Machine-learning estimates, not calculations

| Compound | Symmetry | Case | Method | Remark | Result |
|---|---|---|---|---|---|
| Ga1 In1 O4 Zn1 | #10 | beryllium–lithium complex (Be_Ga–Li_Zn), ordered alloy structure | estimated HSE06 | - | E_b (Be_Ga× + Li_Zn′ -> (Be_Ga–Li_Zn)′, positive if bound) 0.18 eV |
| bixbyite In2O3 | Ia-3 | Cu on In's site next to interstitial F | ML-HSE06 | shallow levels aren't counted | charge-state transition level (−/2−) referenced to the VBM 1.88 eV |
| 4H-SiC | #186 | fluorine–niobium complex (F_C–Nb_Si) | ML-estimated HSE06 | shallow levels aren't counted | charge-state transition level (−/2−) referenced to the VBM 3.1 eV |
| Hf1 O4 Zr1 | #7 | lithium–tungsten complex (Li_Hf–W_Hf), ordered alloy structure | ML-HSE06 | - | E_b (Li_Hf′′′ + W_Hf× -> (Li_Hf–W_Hf)′′′, positive if bound) 0.13 eV |
| monoclinic Ga₂O₃ | - | gallium–gallium complex (Gaᵢ–Gaᵢ) | ML-estimated HSE06 | - | E_b (Fermi level at the host's own trapped hole's level, positive if bound) -2.08 eV |
| monoclinic HfO2 | P21/c | P on O's site next to Y on Hf's site | ML-estimated HSE06 | - | E_b (P_O••••••• + Y_Hf′ -> (P_O–Y_Hf)••••••, positive if bound) 1.8 eV |
| HfSiO4 | I41/amd | P on Si's site next to Sn on Si's site | ML-predicted HSE06 | shallow levels aren't counted | charge-state transition level (−/3−) referenced to the VBM 6.03 eV |
| Ga1 N1 | - | carbon–silicon complex (C_N–Si_N) | surrogate HSE06 | - | E_b (C_N′ + Si_N• -> (C_N–Si_N)×, positive if bound) 1.3 eV |